Values estimated by a neural network for possibly hypothetical materials (not first-principles results).

graphite contact to monolayer phosphorene by ML-r2SCAN+rVV10 with HSE06 band edges (remark: this method failed a lab check) → electron barrier 0.7 eV
monolayer HfS2 on Ag(110) by ML-r2SCAN+rVV10 with HSE06 band edges (remark: this method failed a lab check) → electron barrier 0.2 eV
Ni(111) contact to monolayer WSSe (Se side down) by ML-r2SCAN+rVV10 with HSE06 band edges (remark: this method failed a lab check) → electron barrier 1.0 eV
monolayer Bi2Te3 on ZrSiTe by ML-r2SCAN+rVV10 with HSE06 band edges (remark: this method failed a lab check) → electron barrier -0.1 eV
monolayer SnS2 on graphite by ML-r2SCAN+rVV10 with HSE06 band edges (remark: this method failed a lab check) → electron barrier 0.2 eV
Au(110) contact to monolayer MoTe₂ by ML-r2SCAN+rVV10 with HSE06 band edges (remark: this method failed a lab check) → electron barrier 0.5 eV
PtTe contact to monolayer h-BN by ML-r2SCAN+rVV10 with HSE06 band edges (remark: this method failed a lab check) → electron barrier 3.6 eV
TaN(100) contact to monolayer GaTe by ML-r2SCAN+rVV10 with HSE06 band edges (remark: this method failed a lab check) → electron barrier 0.5 eV
Ta₂Se contact to monolayer HfSe₂ by ML-r2SCAN+rVV10 with HSE06 band edges (remark: this method failed a lab check) → electron barrier 0.2 eV
NiTe₂ contact to monolayer WSe₂ by ML-r2SCAN+rVV10 with HSE06 band edges (remark: this method failed a lab check) → electron barrier 1.1 eV
Cu(100) contact to monolayer α-In₂Se₃ (octahedral In down) by ML-r2SCAN+rVV10 with HSE06 band edges (remark: this method failed a lab check) → electron barrier -0.4 eV
monolayer MoSSe (S side down) on TaC(100) by ML-r2SCAN+rVV10 with HSE06 band edges (remark: this method failed a lab check) → electron barrier 0.2 eV
monolayer WSSe (Se side down) on Au(111) by ML-r2SCAN+rVV10 with HSE06 band edges (remark: this method failed a lab check) → electron barrier 1.2 eV
monolayer antimonene on Mo(100) by ML-r2SCAN+rVV10 with HSE06 band edges (remark: this method failed a lab check) → electron barrier 1.1 eV
monolayer TiS3 on NiTe2 by ML-r2SCAN+rVV10 with HSE06 band edges (remark: this method failed a lab check) → electron barrier 0.3 eV
PdTe₂ contact to monolayer HfSe₂ by ML-r2SCAN+rVV10 with HSE06 band edges (remark: this method failed a lab check) → electron barrier 0.3 eV
monolayer MoSSe (S side down) on Tl(10-10) by ML-r2SCAN+rVV10 with HSE06 band edges (remark: this method failed a lab check) → electron barrier 0.2 eV
W(100) contact to monolayer Bi₂Te₃ by ML-r2SCAN+rVV10 with HSE06 band edges (remark: this method failed a lab check) → electron barrier -0.6 eV
Zr(0001) contact to monolayer MoTe₂ by ML-r2SCAN+rVV10 with HSE06 band edges (remark: this method failed a lab check) → electron barrier 0.6 eV
monolayer h-BN on Co(0001) by ML-r2SCAN+rVV10 with HSE06 band edges (remark: this method failed a lab check) → electron barrier 2.1 eV
Au(100) contact to monolayer PdS₂ by ML-r2SCAN+rVV10 with HSE06 band edges (remark: this method failed a lab check) → electron barrier 0.6 eV
Ti(101̄1) contact to monolayer MoS₂ by ML-r2SCAN+rVV10 with HSE06 band edges (remark: this method failed a lab check) → electron barrier 1.0 eV
Co(0001) contact to monolayer WSi₂N₄ by ML-r2SCAN+rVV10 with HSE06 band edges (remark: this method failed a lab check) → electron barrier 1.0 eV
Ir(111) contact to monolayer MoSSe (S side down) by ML-r2SCAN+rVV10 with HSE06 band edges (remark: this method failed a lab check) → electron barrier 0.7 eV